The numbers that follow are not calculations or measurements: all are machine-learned estimates of what the specified method would give. Some random noise has been added.

The bulk-to-interface transfer energy (dopant energy at the best interface site minus that in the semiconductor) for the magnesium/germanium(100) heterointerface hosting the Cr interstitial (remark: an idealized interface), according to estimated DFT-r2SCAN, is -1.7 eV.
Estimated DFT-r2SCAN puts the interfacial dopant segregation energy for substitutional Zn located at the germanium(100)/strontium monosilicide (relaxed from COD 1538529) boundary (remark: an idealized interface) at -1.2 eV.
Checked the estimated DFT-r2SCAN dopant segregation energy for a single Li interstitial in the interfacial region of Zr5Ge3/silicon(110) (remark: an idealized interface) and got -0.7 eV.
Note that the estimated DFT-r2SCAN solute segregation energy (energy with the dopant at its preferred interface site less that with it in the semiconductor) for interstitial Li at the buried interface of diplatinum silicide (ThH2 type)-covered silicon(111) (remark: an idealized interface) is -0.81 eV.
The estimated DFT-r2SCAN value of the dopant segregation energy (positive if the dopant prefers the semiconductor interior to every interface site) for an extra Hf atom between lattice sites at an interface site in the CaBi2/silicon(100) stack (remark: an idealized interface) is -1.8 eV.
The estimated DFT-r2SCAN functional places the interface segregation energy (referenced to the dopant inside the semiconductor, negative if the best interface site attracts it) for an extra Zr atom between lattice sites at the germanium(110) face beneath a layer of Hf3Ge2 (U3Si2 type) (remark: an idealized interface) at -3.1 eV.
The segregation energy (final minus initial energy as the dopant leaves the semiconductor interior for the best interface site) that estimated DFT-r2SCAN assigns to a single Pd interstitial where ZrIr3 meets silicon(111) (remark: an idealized interface) is -2.23 eV.
Estimated DFT-r2SCAN puts the segregation energy per dopant atom for Bi substituting for Ge located at the germanium(111)/Gd3Si5 boundary (remark: an idealized interface) at about -1.3 eV.
The estimated DFT-r2SCAN number for the bulk-to-interface transfer energy (dopant energy at the best interface site minus that in the semiconductor) of one Cl atom in an interstitial position where lithium (bcc) meets SiGe(110) (remark: an idealized interface) is -5.0 eV.
The estimated DFT-r2SCAN segregation energy for an interstitial Pd atom at the interface of silicon(111) with an overlayer of Pd5B2 (remark: an idealized interface) is -1.2 eV.
As for an interstitial Mo atom where palladium (fcc) meets silicon(100) (remark: an idealized interface), the interfacial segregation energy (energy at the preferred interface site, taking the semiconductor interior as zero) with estimated DFT-r2SCAN comes out at -1.98 eV.
The segregation energy (minimum dopant energy over interface sites minus its energy within the semiconductor) obtained with estimated DFT-r2SCAN for P substituting for Si at the interface of amorphous hafnium silicate on silicon(100) (remark: an idealized interface; a learned potential made the glass) is -0.83 eV.
Result for B occupying one Ge site at an interface site in the calcium monosilicide/germanium(100) stack (remark: an idealized interface), estimated DFT-r2SCAN level, segregation energy (minimum dopant energy over interface sites minus its energy within the semiconductor): -0.4 eV.
Density functional theory with estimated DFT-r2SCAN puts the best-site segregation energy for the tungsten digermanide/silicon(100) heterointerface hosting Co at an interstitial site (remark: an idealized interface) at -1.60 eV.
According to estimated DFT-r2SCAN, the segregation energy (final minus initial energy as the dopant leaves the semiconductor interior for the best interface site) for the Sc_i defect at the buried interface of diplatinum silicide-covered SiGe(100) (remark: an idealized interface) equals -2.11 eV.
The estimated DFT-r2SCAN prediction for the dopant segregation energy of the vanadium interstitial located at the silicon(100)/HfSn (relaxed from COD 2310242) boundary (remark: an idealized interface) is -2.3 eV.
We report the estimated DFT-r2SCAN bulk-to-interface transfer energy (dopant energy at the best interface site minus that in the semiconductor) for a single N interstitial at the germanium(111) face beneath a layer of CuZn (remark: an idealized interface) as -1.21 eV.
Next is one Ru atom in an interstitial position sitting between the Ir2Si (Co2Si type) film and the germanium(110) surface (remark: an idealized interface), where estimated DFT-r2SCAN puts the interface segregation energy (lowest-energy interface site minus semiconductor bulk site) at -3.23 eV.
